Estimated by a model fitted to DFT

Sc(0001)/CaO(110) (rock salt type) stack | ML-estimated r²SCAN+rVV10 (remark: this method failed a lab check: a work of adhesion's change between two substrates) | ideal work of separation (W_sep) 1.86 J/m²
Pm-3m NiAl(110) deposited on Pm-3m AuZn(100) | ML-estimated r²SCAN+rVV10 | separation work 2.69 J/m²
Fd-3m Ca2Ta2O7(110) deposited on Pm-3m SrZrO3(110) | ML-estimated r²SCAN+rVV10 | separation work 1.2 J/m²
P213 RuGe(100) deposited on P42/mnm MgSb2O6(001) | ML-estimated r²SCAN+rVV10 | separation work 2.76 J/m²
Pnma Ca2Si(001) deposited on P63mc CuI(11-20) | ML-estimated r²SCAN+rVV10 | separation work 1.12 J/m²
I4/mmm Ba2PbO4(112) deposited on P-3m1 BaMg2Bi2(10-11) | ML-estimated r²SCAN+rVV10 | separation work 1.29 J/m²
Pm-3m YbHg(100) deposited on Fm-3m NbC(100) | ML-estimated r²SCAN+rVV10 | separation work 2.15 J/m²
P6/mmm ThIr5(0001) deposited on R-3c Al2O3(0001) | ML-estimated r²SCAN+rVV10 (remark: this method failed a lab check: work of separation) | separation work 2.11 J/m²
Fm-3m K2SnCl6(100) deposited on P63mc CdS(11-20) | ML-estimated r²SCAN+rVV10 | separation work 0.32 J/m²
Pb(001)/VN(110) (rock salt type) stack | ML-estimated r²SCAN+rVV10 (remark: this method has passed no lab check, and failed one on pairs that react) | ideal work of separation (W_sep) 1.36 J/m²
I4/mmm NbPd3(112) deposited on R-3m NaScO2(10-14) | ML-estimated r²SCAN+rVV10 (remark: this method failed a lab check: work of separation) | separation work 1.14 J/m²
Fm-3m Rh(110) deposited on P-1 Te3SeO8(001) | ML-estimated r²SCAN+rVV10 (remark: this method failed a lab check: work of separation) | separation work 1.03 J/m²
I4/mmm Y2BiO2(103) deposited on Fm-3m Al(110) | ML-estimated r²SCAN+rVV10 | separation work 1.24 J/m²
C2/m Gd3BiO3(100) on P63/mmc WSe2(0001) | ML-estimated r²SCAN+rVV10 | separation work 0.34 J/m²
I4/mmm ZrH2(101) deposited on I4/m Ti5Se4(110) | ML-estimated r²SCAN+rVV10 | separation work 1.28 J/m²
I4/mmm WSi2(101) on P63/mmc Ti(10-10) | ML-estimated r²SCAN+rVV10 | separation work 4.45 J/m²
Pnma PtSi(011) deposited on Pnma Cr3C2(001) | ML-estimated r²SCAN+rVV10 | separation work 3.42 J/m²
Pnma PdSi(011) deposited on P-31m Ta2N(11-2-1) | ML-estimated r²SCAN+rVV10 | separation work 3.2 J/m²
P4/mmm TiAlN2(001) [rock salt (100)] deposited on P6/mmm VB2(10-12) | ML-estimated r²SCAN+rVV10 | separation work 4.16 J/m²
I-42d ZnSiAs2(110) deposited on P-4m2 InGaP2(112) [zincblende (110)] | ML-estimated r²SCAN+rVV10 | separation work 1.8 J/m²
C2/m AlNbO4(110) deposited on F-43m TaRuSb(110) | ML-estimated r²SCAN+rVV10 | separation work 1.66 J/m²
Fm-3m Pd(111) deposited on Pbam Y4C5(010) | ML-estimated r²SCAN+rVV10 | separation work 3.75 J/m²
F-43m GaAs(111)B on P21/m PbTi3O7(001) | ML-estimated r²SCAN+rVV10 | separation work 1.11 J/m²
I-42d CuInTe2(110) deposited on F-43m AlSb(110) | ML-estimated r²SCAN+rVV10 | separation work 1.23 J/m²
P63/mmc Re(0001) deposited on P21 Te2O5(100) | ML-estimated r²SCAN+rVV10 (remark: this method failed a lab check: work of separation) | separation work 3.22 J/m²
P6222 TaGe2(10-11) deposited on Fm-3m Ir(110) | ML-estimated r²SCAN+rVV10 | separation work 4.68 J/m²
Pm-3m FeRh(100) deposited on P4mm BaTiO3(100) | ML-estimated r²SCAN+rVV10 (remark: this method failed a lab check: work of separation) | separation work 2.44 J/m²
P-6m2 TaN(11-20) deposited on Fm-3m Na2Te(111) | ML-estimated r²SCAN+rVV10 (remark: this method failed a lab check: work of separation) | separation work 1.01 J/m²
C2/m CuAl(11-2) deposited on P63/mmc V2AlC(10-10) | ML-estimated r²SCAN+rVV10 | separation work 2.62 J/m²
Cmc21 Cs2S3(010) on Pm-3m Sr3BiN(110) | ML-estimated r²SCAN+rVV10 | separation work 0.54 J/m²
Li(110)/ZnWO4(010) (wolframite type) stack | ML-estimated r²SCAN+rVV10 (remark: this method failed a lab check: a work of adhesion's change between two substrates) | ideal work of separation (W_sep) 1.81 J/m²
Pnma GdScO3(110) deposited on 4H SiC(11-20) | ML-estimated r²SCAN+rVV10 | separation work 2.87 J/m²